## Ag(111) on Al-ended LiAlO2(101) (γ-LiAlO2 structure)
ML-r²SCAN+rVV10 with HSE06 band edges results
n-type SBH: 3.32 eV

## W(110) on BaF2(111) (fluorite structure)
ML-r²SCAN+rVV10 with HSE06 band edges results
n-type SBH: 2.89 eV

## V(110) on Sr-ended SrSnO3(010) (orthorhombic perovskite structure)
ML-r²SCAN+rVV10 with HSE06 band edges results
n-type SBH: -0.22 eV

## Al (001)/LaScO3 (010)
ML-r²SCAN+rVV10 with HSE06 band edges results
n-type SBH: 2.15 eV

## Ga (010)/SrF2 (111)
ML-r²SCAN+rVV10 with HSE06 band edges results
n-type SBH: 3.47 eV

## CuPd (110)/SrO (110)
ML-r²SCAN+rVV10 with HSE06 band edges results
n-type SBH: 2.20 eV

## Fe (110)/YPO4 (100)
ML-r²SCAN+rVV10 with HSE06 band edges results
n-type SBH: 3.46 eV

## Bi (0001)/Hf-terminated SrHfO3 (010)
ML-r²SCAN+rVV10 with HSE06 band edges results
n-type SBH: 3.12 eV

## CuZn (110)/corundum-type In2O3 (11−20)
ML-r²SCAN+rVV10 with HSE06 band edges results
n-type SBH: -0.44 eV

## V (110)/KCl (001)
ML-r²SCAN+rVV10 with HSE06 band edges results
n-type SBH: 1.43 eV

## W (110)/CaMoO4 (001)
ML-r²SCAN+rVV10 with HSE06 band edges results
n-type SBH: 0.67 eV

## CuPd(110) on LaScO3(100) (orthorhombic perovskite structure)
ML-r²SCAN+rVV10 with HSE06 band edges results
n-type SBH: 2.86 eV